Surrogate-model predictions

[ML-hybrid DFT (HSE06)] monoclinic hafnium oxide in #14, tungsten–manganese defect pair (W_Hf–Mn_i) (remark: shallow levels aren't counted): transition level ε(−/2−) measured from the VBM = 5.01 eV
[ML-predicted hybrid DFT (HSE06)] low quartz (silica), copper–oxygen defect pair (Cu_i–O_i) (remark: shallow levels aren't counted): transition level ε(2+/+) measured from the VBM = 0.74 eV
[surrogate DFT (r2SCAN)] rock-salt tantalum carbide, migration of the In_C–V_C pair: migration barrier = 4.78 eV
[ML-hybrid DFT (HSE06)] rutile titanium dioxide, zinc–chromium defect pair (Zn_Ti–Cr_i): binding energy E_b ((Zn_Ti-Cr_i)^{2-} from Zn_Ti^{2-} + Cr_i^{0}, positive means attraction) = 0.33 eV
[surrogate hybrid DFT (HSE06)] 4H-silicon carbide, germanium–oxygen defect pair (Ge_C–O_C): binding energy E_b (Fermi energy at the valence band edge, positive means attraction) = 0 eV
[ML-hybrid DFT (HSE06)] wurtzite gallium nitride, carbon–lanthanum defect pair (C_N–La_Ga) (remark: shallow levels aren't counted): transition level ε(5+/3+) measured from the VBM = 0.23 eV
[ML-hybrid DFT (HSE06)] diamond cubic Si in Fd-3m, Zn on Si's site next to interstitial Be: binding energy E_b ((Zn_Si-Be_i)^{+} from Zn_Si^{-} + Be_i^{2+}, positive means attraction) = 1.68 eV
[estimated hybrid DFT (HSE06)] HfSiO4 in I41/amd, vacancy of Si next to interstitial Ni: binding energy E_b (neutral defects, positive means attraction) = 5.66 eV
[ML-predicted hybrid DFT (HSE06)] β-Si3N4 in P63/m, Hf on Si's site next to a vacancy of Si (remark: shallow levels aren't counted): transition level ε(+/0) measured from the VBM = 0.12 eV
[estimated DFT (r2SCAN)] rutile germanium dioxide, migration of the Nb_Ge–V_Ge pair, -3 charge state: migration barrier = 3.1 eV
[ML-estimated DFT (r2SCAN)] tetragonal zirconia, gallium diffusing interstitially, +3 charge state: migration barrier = 1.91 eV
[estimated hybrid DFT (HSE06)] zinc-blende GaAs in F-43m, As on Ga's site next to interstitial Li: binding energy E_b ((As_Ga-Li_i)^{2+} from As_Ga^{+} + Li_i^{+}, positive means attraction) = -0.3 eV
[surrogate hybrid DFT (HSE06)] θ-alumina in #12, carbon–potassium defect pair (C_i–K_i) (remark: shallow levels aren't counted): transition level ε(3+/2+) measured from the VBM = 1.13 eV
[estimated hybrid DFT (HSE06)] ordered Hf0.5Zr0.5O2 in #7, fluorine–silicon defect pair (F_O–Si_Zr), alloy in an ordered configuration (remark: shallow levels aren't counted): transition level ε(−/3−) measured from the VBM = 5.24 eV
[estimated hybrid DFT (HSE06)] CuAu-I ordered In0.5Ga0.5As, copper–scandium defect pair (Cu_In–Sc_In), alloy in an ordered configuration: binding energy E_b ((Cu_In-Sc_In)^{2-} from Cu_In^{2-} + Sc_In^{0}, positive means attraction) = -0.03 eV
[estimated hybrid DFT (HSE06)] diamond-cubic Ge in Fd-3m, Cd on Ge's site next to Pt on Ge's site: binding energy E_b (Fermi energy at the conduction band edge, positive means attraction) = 0.14 eV
[ML-hybrid DFT (HSE06)] C in Fd-3m, interstitial Mn next to interstitial vanadium (V, which isn't a vacancy) (remark: shallow levels aren't counted): transition level ε(2+/+) measured from the VBM = 1.93 eV
[surrogate hybrid DFT (HSE06)] bixbyite In2O3 in Ia-3, Zr on In's site next to interstitial Cl: binding energy E_b ((Zr_In-Cl_i)^{2+} from Zr_In^{+} + Cl_i^{+}, positive means attraction) = -0.17 eV
[surrogate hybrid DFT (HSE06)] hexagonal lanthanum oxide, germanium–selenium defect pair (Ge_La–Se_O) (remark: shallow levels aren't counted): transition level ε(5+/3+) measured from the VBM = 1 eV
[ML-hybrid DFT (HSE06)] zirconium silicate (ZrSiO4) in #141, iron–iodine defect pair (Fe_Si–I_O) (remark: shallow levels aren't counted): transition level ε(0/−) measured from the VBM = 4.28 eV
[ML-predicted hybrid DFT (HSE06)] h-boron nitride in #194, carbon–lutetium defect pair (C_B–Lu_B): binding energy E_b ((C_B-Lu_B)^{+} from C_B^{+} + Lu_B^{0}, positive means attraction) = 0.92 eV
[ML-estimated DFT (r2SCAN)] zinc-blende boron arsenide, silicon diffusing interstitially, neutral: migration barrier = 1.19 eV
[surrogate hybrid DFT (HSE06)] antiferrodistortive SrTiO3, aluminum substituting for strontium adjacent to potassium substituting for titanium (remark: shallow levels aren't counted): transition level ε(0/2−) measured from the VBM = 1.53 eV
[estimated hybrid DFT (HSE06)] IGZO (InGaZnO4) in #10, silver–rhenium defect pair (Ag_Zn–Re_In), alloy in an ordered configuration: binding energy E_b (neutral defects, positive means attraction) = 2.4 eV